amorphous Ga0.9Ca0.1O1.45 on SiGe was studied in ML-r²SCAN with hybrid band edges (remark: a learned potential made the glass; this method failed a lab check), where its E_c(Ga₀.₉Ca₀.₁O₁.₄₅) - E_c(SiGe) equals -0.06 eV.

Within ML-r²SCAN with hybrid band edges, amorphous La0.8Ti0.2O1.6 on Si (remark: a learned potential made the glass; this method failed a lab check) is found to have an E_c(La₀.₈Ti₀.₂O₁.₆) - E_c(Si) of 1.84 eV.

amorphous Al₀.₉Y₀.₁O₀.₉₁N₀.₃₉ in contact with GaN was studied in ML-r²SCAN with hybrid band edges (remark: a learned potential made the glass; this method failed a lab check), where its E_c(Al₀.₉Y₀.₁O₀.₉₁N₀.₃₉) - E_c(GaN) equals 1.84 eV.

amorphous P0.9Mg0.1O2.35 on 3C-SiC was studied in ML-r²SCAN with hybrid band edges (remark: a learned potential made the glass; this method failed a lab check), where its E_c(P₀.₉Mg₀.₁O₂.₃₅) - E_c(3C-SiC) equals 3.91 eV.

amorphous B₀.₇Zn₀.₃O₁.₃₅ in contact with 1L-WSe₂ was studied in ML-r²SCAN with hybrid band edges (remark: a learned potential made the glass; this method failed a lab check), where its E_c(B₀.₇Zn₀.₃O₁.₃₅) - E_c(WSe₂) equals 1.48 eV.

Within ML-r²SCAN with hybrid band edges, amorphous Sc₀.₅Si₀.₅N₁.₁₇ in contact with 4H-SiC (remark: a learned potential made the glass; this method failed a lab check) is found to have an E_c(Sc₀.₅Si₀.₅N₁.₁₇) - E_c(4H-SiC) of 0.55 eV.

Within ML-r²SCAN with hybrid band edges, amorphous Hf₂Y₂O₇ in contact with 1L-WSe₂ (remark: a learned potential made the glass; this method failed a lab check) is found to have an E_c(Hf₂Y₂O₇) - E_c(WSe₂) of 2.30 eV.

amorphous Ti₀.₆Sn₀.₄O₂ in contact with GaN was studied in ML-r²SCAN with hybrid band edges (remark: a learned potential made the glass; this method failed a lab check), where its E_c(Ti₀.₆Sn₀.₄O₂) - E_c(GaN) equals 0.36 eV.

amorphous Sr0.7Y0.3O1.15 on Si was studied in ML-r²SCAN with hybrid band edges (remark: a learned potential made the glass; this method failed a lab check), where its E_c(Sr₀.₇Y₀.₃O₁.₁₅) - E_c(Si) equals 1.07 eV.

amorphous Hf₀.₆Sc₀.₄O₁.₅₄N₀.₁₇ in contact with InGaAs₂ was studied in ML-r²SCAN with hybrid band edges (remark: a learned potential made the glass; this method failed a lab check), where its E_c(Hf₀.₆Sc₀.₄O₁.₅₄N₀.₁₇) - E_c(InGaAs₂) equals 2.62 eV.

amorphous CaO on 3C-SiC was studied in ML-r²SCAN with hybrid band edges (remark: a learned potential made the glass; this method failed a lab check), where its E_c(CaO) - E_c(3C-SiC) equals 2.07 eV.

Within ML-r²SCAN with hybrid band edges, amorphous In₀.₆Si₀.₄O₁.₇ in contact with 4H-SiC (remark: a learned potential made the glass; this method failed a lab check) is found to have an E_c(In₀.₆Si₀.₄O₁.₇) - E_c(4H-SiC) of -1.14 eV.

amorphous Zr₀.₆Ti₀.₄O₂ in contact with 1L-WSe₂ was studied in ML-r²SCAN with hybrid band edges (remark: a learned potential made the glass; this method failed a lab check), where its E_c(Zr₀.₆Ti₀.₄O₂) - E_c(WSe₂) equals 0.35 eV.

amorphous La₂O₃ in contact with InGaAs₂ was studied in ML-r²SCAN with hybrid band edges, after melting in r²SCAN (remark: this method failed a lab check), where its E_c(La₂O₃) - E_c(InGaAs₂) equals 2.70 eV.

amorphous Tm₀.₇La₀.₃O₁.₂₉N₀.₁₄ in contact with 4H-SiC was studied in ML-r²SCAN with hybrid band edges (remark: a learned potential made the glass; this method failed a lab check; 4f levels left out), where its E_c(Tm₀.₇La₀.₃O₁.₂₉N₀.₁₄) - E_c(4H-SiC) equals 0.09 eV.

amorphous Sr₀.₈Sc₀.₂O₀.₉₄N₀.₁ in contact with InAs was studied in ML-r²SCAN with hybrid band edges (remark: a learned potential made the glass; this method failed a lab check), where its E_c(Sr₀.₈Sc₀.₂O₀.₉₄N₀.₁) - E_c(InAs) equals 2.34 eV.

amorphous Y0.7Ta0.3O1.8 on In2AsP was studied in ML-r²SCAN with hybrid band edges (remark: a learned potential made the glass; this method failed a lab check), where its E_c(Y₀.₇Ta₀.₃O₁.₈) - E_c(In₂AsP) equals 2.83 eV.

Within ML-r²SCAN with hybrid band edges, amorphous Zn₀.₈La₀.₂O₁.₁ in contact with GaN (remark: a learned potential made the glass; this method failed a lab check) is found to have an E_c(Zn₀.₈La₀.₂O₁.₁) - E_c(GaN) of -0.15 eV.

Within ML-r²SCAN with hybrid band edges, amorphous ErScO₃ in contact with 1L-MoS₂ (remark: a learned potential made the glass; this method failed a lab check; 4f levels left out) is found to have an E_c(ErScO₃) - E_c(MoS₂) of 3.27 eV.

amorphous Al₀.₉P₀.₁O₁.₆ in contact with InAs was studied in ML-r²SCAN with hybrid band edges (remark: a learned potential made the glass; this method failed a lab check), where its E_c(Al₀.₉P₀.₁O₁.₆) - E_c(InAs) equals 3.94 eV.

amorphous Zr₀.₇Mg₀.₃O₁.₇ in contact with GaP was studied in ML-r²SCAN with hybrid band edges (remark: a learned potential made the glass; this method failed a lab check), where its E_c(Zr₀.₇Mg₀.₃O₁.₇) - E_c(GaP) equals 1.19 eV.

amorphous HfO₂ in contact with 4H-SiC was studied in ML-r²SCAN with hybrid band edges (remark: a learned potential made the glass; this method failed a lab check), where its E_c(HfO₂) - E_c(4H-SiC) equals 0.88 eV.

amorphous Si₀.₉P₀.₁O₂.₀₅ in contact with InAs was studied in ML-r²SCAN with hybrid band edges (remark: a learned potential made the glass; this method failed a lab check), where its E_c(Si₀.₉P₀.₁O₂.₀₅) - E_c(InAs) equals 5.10 eV.

amorphous Ga0.7In0.3O1.09P0.27 on GaN was studied in ML-r²SCAN with hybrid band edges (remark: a learned potential made the glass; this method failed a lab check), where its E_c(Ga₀.₇In₀.₃O₁.₀₉P₀.₂₇) - E_c(GaN) equals -0.19 eV.